Formula & Symmetry & System & Theory & Remark & Result \\
\hline
P4_2/nmc HfO2 (100) on P4_2/mnm CoGa3 (101) & - & - & ML-r2SCAN+rVV10 with HSE06 band edges & - & hole barrier from HfO2 into CoGa3 -3.6 eV \\
PrCdTl & P-62m & (11-21) surface & ML-RPBE & - & E_ads(C) from RPBE 2.7 eV \\
La2Y2In6S21 & P2_12_12_1 & indium–sulfur anti-site defect pair, charge: 0 & ML-r2SCAN+rVV10 & - & total energy change on exchanging the positions of two nearby atoms 2.7 eV \\
Np2Ti2GeN3 & C2/m & - & ML-HSE06 & - & estimated electronic band gap 0.0 eV \\
Co4GaZn3 & Pmmm & zinc–gallium anti-site defect pair, charge: 0 & ML-r2SCAN & - & total energy change on exchanging the positions of two nearby atoms -0.1 eV \\
film of RuAl (110) on Si-terminated X1 oxyorthosilicate-structured La2SiO5 (010) & - & - & ML-r2SCAN+rVV10 with HSE06 band edges & - & n-type Schottky barrier 2.2 eV \\
Al4V2O11 & R32 & - & ML-r2SCAN & - & formation energy -2.9 eV atom⁻¹ \\
Ca3GaAs3 & Cmce & S on As's site & ML-HSE06 & further charges may be stable & charge-state transition level (1+/0) referenced to the VBM 1.2 eV \\
film of TiAl (101) on rhombohedral MoB2-structured MoB2 (01−12) & - & - & ML-r2SCAN+rVV10 & this method failed a lab check & interfacial cleavage energy 4.0 J/m² \\
PrBi2 & Cmcm & neutral Pr vacancy, Pr-rich & ML-r2SCAN+rVV10 & - & formation enthalpy 4.0 eV \\
KP3N6 & Pnnm & - & ML-r2SCAN+rVV10 & - & formation energy -0.6 eV atom⁻¹ \\
Hf2TiNi3Zn3 & Pnma & (101) surface & ML-r2SCAN & - & work function 4.1 eV \\
LiSiB6 & Pc & - & ML-r2SCAN & - & mh* 0.9 m_e \\
Mg2CdS3 & Cc & (33-1) surface, from the bulk band edges & ML-HSE06 & - & ionization energy 7.1 eV \\
La4NiSi & P4/mcc & - & ML-r2SCAN & - & estimated electronic band gap 0.0 eV \\
R-3c GaF3 (10-11) with a P6/mmm NbB2 (10-11) overlayer, coincidence cell 2 & - & - & ML-r2SCAN+rVV10 with HSE06 band edges & this method failed a lab check & n-type Schottky barrier 1.7 eV \\
AlSc on SiO2 & - & - & ML-r2SCAN & a learned potential made the glass; this method failed a lab check & EWF 3.5 eV \\
Ni on O-terminated diamond (110) & - & - & ML-r2SCAN & - & energy per unit interface area 1.5 J/m² \\
GeMo2N4 & I4/mcm & (101) surface & ML-r2SCAN & - & work function 4.9 eV \\
largely disordered HfNi on amorphous Al2O3 with 7 O/nm² between them & - & - & ML-r2SCAN & a learned potential made the glass; this method failed a lab check & EWF 3.8 eV \\
Li3Pt4Al & Im-3m & (100) surface & ML-r2SCAN & - & surface energy σ 1.8 J/m² \\
Sn solute in Mo at 600 K & - & - & ML-r2SCAN & - & free energy of solute segregation to grain boundaries -0.9 eV \\
Y6Fe4Te9Pd3Pb3 & R3 & - & ML-r2SCAN+rVV10 & - & bulk elastic modulus 67 GPa \\
interface of AlGaAs (31.25% Al) with ZnSe, (001) orientation, at the in-plane lattice constant of GaAs & - & - & ML-HSE06 with spin–orbit coupling & this method failed a lab check & electron barrier from Al0.3125Ga0.6875As into ZnSe -0.2 eV \\
amorphous 38.8B2O3-56.1ZnO-5Al2O3 (mol%) & - & - & ML-r2SCAN+rVV10 & a learned potential made the glass & Young's modulus (Y) 68 GPa \\
MgInSi14Ag7Mo7 & P4/mmm & (101) surface & ML-r2SCAN & - & work function 4.5 eV \\
Ge4S9 & Pca21 & - & ML-r2SCAN+rVV10 & - & bulk elastic modulus 15 GPa \\
Ga3Al on HfO2, with 7 O/nm² at the interface & - & - & ML-r2SCAN & a learned potential made the glass; this method failed a lab check & EWF 4.0 eV \\
amorphous Ge39Si16Te25Se20 & - & - & ML-r2SCAN+D3 & a learned potential made the glass & formation energy per atom 0.0 eV atom⁻¹ \\
amorphous SiO2/HfO2 with a mixed-oxide dipole layer (50% Ge, 50% Sm) & - & - & ML-r2SCAN & a learned potential made the glass; this method failed a lab check; the HfO2 is largely crystalline & threshold voltage shift -0.26 V \\
amorphous 41.8Nb2O5-58.2SrO (mol%) & - & - & ML-r2SCAN+rVV10 & a learned potential made the glass & density 4.6 g cm⁻³ \\
PdAg & P-1 & - & ML-r2SCAN & - & ρ(300 K) 3.5 μΩ-cm \\